Estimated by a model fitted to DFT

Crystal; Symmetry; Case; Method; Remark; Result
wurtzite AlN; -; complex of Na on the Al sublattice and Sc at a site normally held by Al at nearest-neighbour separation; ML-estimated HSE06; -; binding energy (positive if they attract) (Na_Al(0) + Sc_Al(0) → Na_Al–Sc_Al(0)) 0.14 eV
zinc-blende GaAs; F-43m; chlorine interstitial next to a H_i interstitial; surrogate HSE06; -; binding energy with the Fermi level at the valence band's top 0.07 eV
zinc-blende InP; F-43m; F interstitial immediately neighbouring the Ta_In substitutional defect; surrogate HSE06; -; equilibrium binding energy at mid-gap 0.84 eV
bixbyite In2O3; Ia-3; Re_In-Si_In complex; surrogate HSE06; shallow levels aren't counted; +5/+4 level relative to the VBM 1.06 eV
m-HfO2; -; extra K atom between lattice sites next to C at a site normally held by O; ML-estimated HSE06; shallow levels aren't counted; transition level above valence band (+7/+5) 1.79 eV
baddeleyite (ZrO2); -; In at a site normally held by Zr adjacent to Fe substituting for Zr; surrogate HSE06; -; energy lowering upon pairing, Fe_Zr(-2) + In_Zr(-1) → Fe_Zr–In_Zr(-3) -0.28 eV
α-quartz SiO2; -; Te occupying one O site paired with Zr substituting for Si at nearest-neighbour distance; ML-HSE06; -; binding energy (positive if they attract) (Fermi level at mid-gap) 0.49 eV
3C-SiC; F-43m; single Mg atom replacing Si directly beside one Al atom in place of a host C atom; surrogate HSE06; -; binding energy with the Fermi level at the valence band's top 2.37 eV
bixbyite Y2O3; -; extra, interstitial Cu atom beside Si substituting for Y; ML-predicted HSE06; shallow levels aren't counted; position of the +3/+2 level above the VBM 1.97 eV
diamond cubic Si; Fd-3m; Te replacing a Si atom paired with interstitial Cu; ML-predicted HSE06; -; defect-pair binding energy for Te_Si(+2) + Cu_i(+1) → Te_Si–Cu_i(+3) -0.7 eV
Rh; Fm-3m; Rh-site P with an adjacent Rh vacancy, fcc; ML-estimated r2SCAN; -; activation energy for migration 1.23 eV
InGaZnO4; P2/m; complex of Sn in place of one Zn atom and Sr substituting for Ga, an ordered alloy; ML-HSE06; -; equilibrium binding energy at mid-gap 0.69 eV
HfZrO4; -; Ta_i in charge state +2, ordered ferroelectric; ML-predicted r2SCAN; -; hopping barrier for long-range diffusion 2.27 eV
β-Ga2O3; C2/m; In_Ga-Te_O pair; estimated HSE06; -; pair binding energy for a Fermi level at mid-gap -0.04 eV
sphalerite (ZnS); -; C atom occupying a S site next to a H interstitial; ML-estimated HSE06; -; binding energy (Fermi level at the valence band's top) 0.53 eV
h-BN; P63/mmc; substitutional scandium on the boron sublattice next to a potassium atom at an interstitial site; estimated HSE06; -; reaction energy gain for Sc_B(-1) + K_i(+1) → Sc_B–K_i(0) 2.23 eV